Rough figures, taken from calculations and perturbed at random

diamond-cubic Ge in Fd-3m, In on Ge's site next to N on Ge's site by approximate HSE06 → binding energy of the -1 complex 1.09 eV
bulk hexagonal BN, Mg on B's site next to N on B's site by approximate HSE06 (remark: Mg_B–N_B(-2) has rearranged away from the named sites; some electrons of Mg_B–N_B(-2) may be the host's own; the host may rearrange around Mg_B–N_B(-2)) → energy of the -1/-2 transition above the valence band top 5.25 eV
TiO2 in I41/amd, interstitial tin diffusion, anatase, charge +4 by approximate r2SCAN (remark: In r2SCAN a form with the displaced host atom further from the guest, or the host further rearranged, lies up to 0.2 eV below the lowest compact form) → migration barrier (in all three dimensions) 1.46 eV
orthorhombic Si2N2O, C_N substitution next to nitrogen replacing an oxygen atom by approximate HSE06 → stabilization energy of the pair in C_N(0) + N_O(-1) → C_N–N_O(-1) 0.39 eV
m-HfO2, C on O's site next to Sr on Hf's site by approximate HSE06 → complex binding energy with E_F at mid-gap 2.17 eV
rutile SnO2, Zn_Sn substitutional defect adjacent to the Zn_Sn substitutional defect by approximate HSE06 (remark: the host may rearrange around Zn_Sn–Zn_Sn(-1)) → pair binding energy (Zn_Sn(-1) + Zn_Sn(0) → Zn_Sn–Zn_Sn(-1)) 1.74 eV
SrTiO3 in I4/mcm, F migration by the vacancy mechanism, tetragonal, on O's site, paired with a vacancy of O, charge +3 by approximate HSE06 (remark: The guest and the vacancy have formal charges of one sign, so they may repel, and be kept together only by the definition) → migration energy (in all three dimensions) 0.5 eV
α-Al2O3, one Mg atom in place of a host Al atom paired with one C atom in place of a host O atom at nearest-neighbour distance by approximate HSE06 → transition level for 0/-1 relative to the VBM 3.09 eV
monoclinic ZrO2, germanium at a zirconium site beside a chlorine atom occupying an oxygen site by approximate HSE06 (remark: Cl_O–Ge_Zr(+5) may not be converged; the host may rearrange around Cl_O–Ge_Zr(+5); the host may rearrange around Cl_O(+3)) → energy released by the reaction Cl_O(+3) + Ge_Zr(+1) + h⁺ → Cl_O–Ge_Zr(+5) 1.31 eV
SiC, Al on interstitial sites, q = +3, 4H by approximate r2SCAN → activation energy for migration (within the (0 0 1) plane) 1.79 eV
HfZrO4 in Pc, W occupying one Hf site with substitutional Al on the Zr site as its nearest neighbour, an ordered alloy by approximate HSE06 → transition level above valence band (+2/+1) 0.29 eV
zinc-blende GaAs, Ga vacancy by approximate HSE06 (remark: v_Ga can rearrange into a lower defect) → transition level above valence band (-2/-3) 0.8 eV
wurtzite AlN, Ga substituting for Al paired with a vacant Al site at nearest-neighbour distance by approximate HSE06 (remark: Ga_Al–v_Al can rearrange into a lower defect; v_Al can rearrange into a lower defect) → defect-pair binding energy for Ga_Al(0) + v_Al(-2) → Ga_Al–v_Al(-2) -0.31 eV
diamond cubic Si, Bi on Si's site next to Pt on Si's site by approximate HSE06 → fixed-charge binding energy (q = 0) 0.72 eV
ZnO, Ca in interstitial configuration, q = +2, wurtzite by approximate HSE06 (remark: In r2SCAN a form with the displaced host atom further from the guest, or the host further rearranged, lies up to 0.3 eV below the lowest compact form) → migration barrier (within the (0 0 1) plane) 0.4 eV
β-Ga2O3 in C2/m, Hf on the Ga sublattice adjacent to substitutional Zn on the Ga site by approximate HSE06 → binding energy for E_F pinned at the host's own trapped hole's level -0.27 eV
hafnon, HfSiO4, single Y atom replacing Hf in the first coordination shell of Y substituting for Hf by approximate HSE06 → ε(0/-1) − E_V 0.46 eV
hexagonal GeO2, Al on Ge's site next to N on O's site by approximate HSE06 → 0/-1 ionization level above the VBM 2.56 eV
diamond (C), Si_C substitutional defect paired with S substituting for C at nearest-neighbour distance by approximate HSE06 → +1/0 ionization level above the VBM 3.08 eV
bulk 2H-MoS2, interstitially diffusing N with charge -1 by approximate r2SCAN → migration barrier (within the (0 0 1) plane) 2.35 eV
α-quartz SiO2, fluorine atom at an interstitial site beside substitutional carbon on the oxygen sublattice by approximate HSE06 (remark: C_O–F_i can rearrange into a lower defect) → +1/0 thermodynamic level (from VBM) 2.46 eV
β-Si3N4, first-neighbour pair formed by a single O interstitial and Si substituting for N by approximate HSE06 (remark: Si_N–O_i can rearrange into a lower defect; the host may rearrange around O_i(-2)) → complex binding energy with E_F at the conduction band's bottom -0.03 eV
zinc-blende ZnTe, P at a site normally held by Te with a vacancy on the Zn sublattice as its nearest neighbour by approximate HSE06 (remark: P_Te–v_Zn can rearrange into a lower defect) → E(-1/-2) − E_VBM 0.83 eV
zinc-blende GaP, substitutional Zn on the Ga site with a single Mg atom replacing Ga as its nearest neighbour by approximate HSE06 → binding energy (positive if they attract) (Fermi level at the valence band's top) -0.15 eV